At the ML-DFT-r2SCAN level, Dy5In4Pd2 [Pbam] shows a 13 component of the elastic stiffness tensor in Voigt notation of 57 GPa.
At the ML-DFT-r2SCAN level, AlV6N7 [R-3m] shows a 13 component of the elastic stiffness tensor in Voigt notation of 152 GPa.
According to ML-DFT-r2SCAN, AgGa4Ni [P4/mmm] has a 13 component of the elastic stiffness tensor in Voigt notation of 74 GPa.
According to ML-r2SCAN+rVV10, C18H21N [Cmmm] has a 13 component of the elastic stiffness tensor in Voigt notation of 9 GPa.
According to ML-r2SCAN+U+rVV10, CoH16O10Si10 [P-1] has a 13 component of the elastic stiffness tensor in Voigt notation of 12 GPa.
At the ML-DFT-r2SCAN level, GeCrRhS4 [Imma] shows a 13 component of the elastic stiffness tensor in Voigt notation of 67 GPa.
At the ML-r2SCAN+rVV10 level, Sn3YTe4 [Cmmm] shows a 13 component of the elastic stiffness tensor in Voigt notation of 38 GPa.
At the ML-DFT-r2SCAN level, HfSc5Ta5 [C2/m] shows a 13 component of the elastic stiffness tensor in Voigt notation of 74 GPa.
At the ML-DFT-r2SCAN level, barium gallate [Cc] shows a 13 component of the elastic stiffness tensor in Voigt notation of 41 GPa.
According to ML-DFT-r2SCAN, Ac3Ba2Ir7Ni2Sr5 [Fdd2] has a 13 component of the elastic stiffness tensor in Voigt notation of 43 GPa.
At the ML-r2SCAN+rVV10 level, H36La2Mo18O18S6 [P-1] shows a 13 component of the elastic stiffness tensor in Voigt notation of 38 GPa.
According to ML-DFT-r2SCAN, NiRh2Zn4 [R-3m] has a 13 component of the elastic stiffness tensor in Voigt notation of 106 GPa.
At the ML-DFT-r2SCAN level, CaLaAg5Al5 [Pmmm] shows a 13 component of the elastic stiffness tensor in Voigt notation of 55 GPa.
At the ML-DFT-r2SCAN level, La2In3Ge3 [Pmmm] shows a 13 component of the elastic stiffness tensor in Voigt notation of 44 GPa.
According to ML-DFT-r2SCAN, GaNi3Sr4 [Pmm2] has a 13 component of the elastic stiffness tensor in Voigt notation of 21 GPa.
At the ML-DFT-r2SCAN level, GaLa5 [C2/m] shows a 13 component of the elastic stiffness tensor in Voigt notation of 15 GPa.
According to ML-DFT-r2SCAN, AlMoRu2 [P4/mmm] has a 13 component of the elastic stiffness tensor in Voigt notation of 191 GPa.
At the ML-r2SCAN+rVV10 level, As4NiSc2 [P-4m2] shows a 13 component of the elastic stiffness tensor in Voigt notation of 65 GPa.
According to ML-DFT-r2SCAN, Sr2Ir2AlSn3 [P-4m2] has a 13 component of the elastic stiffness tensor in Voigt notation of 64 GPa.
According to ML-r2SCAN+rVV10, C2H4CuN8Se2 [P-1] has a 13 component of the elastic stiffness tensor in Voigt notation of 14 GPa.
According to ML-DFT-r2SCAN, BBa4MgO12Si2Y [C2/c] has a 13 component of the elastic stiffness tensor in Voigt notation of 61 GPa.
At the ML-DFT-r2SCAN level, Co7Sn14B2As2Au [I41/acd] shows a 13 component of the elastic stiffness tensor in Voigt notation of 61 GPa.
At the ML-DFT-r2SCAN level, AuHf6In [P4/mmm] shows a 13 component of the elastic stiffness tensor in Voigt notation of 90 GPa.
At the ML-r2SCAN+rVV10 level, H20O12P2Sn16V [P-1] shows a 13 component of the elastic stiffness tensor in Voigt notation of 12 GPa.
At the ML-DFT-r2SCAN level, Ga2Rh3Sc3Sn [P-62m] shows a 13 component of the elastic stiffness tensor in Voigt notation of 108 GPa.
According to ML-DFT-r2SCAN, Fe6Pb6Sc [P6/mmm] has a 13 component of the elastic stiffness tensor in Voigt notation of 43 GPa.
According to ML-DFT-r2SCAN, MgNa6Sn2 [C2/m] has a 13 component of the elastic stiffness tensor in Voigt notation of 5 GPa.
According to ML-PBEsol+U, LiV8O12 [Cc] has a 13 component of the elastic stiffness tensor in Voigt notation of 133 GPa.
According to ML-DFT-r2SCAN, As2MnS4 [Pnma] has a 13 component of the elastic stiffness tensor in Voigt notation of 14 GPa.
At the ML-r2SCAN+U level, Mo3Nb2Ni9O21 [P2_1/m] shows a 13 component of the elastic stiffness tensor in Voigt notation of 127 GPa.
According to ML-r2SCAN+U, Fe2Ni10P5Pd5 [Pc] has a 13 component of the elastic stiffness tensor in Voigt notation of 152 GPa.
At the ML-DFT-r2SCAN level, parkerite-type Bi2Pd3Se2 shows a 13 component of the elastic stiffness tensor in Voigt notation of 52 GPa.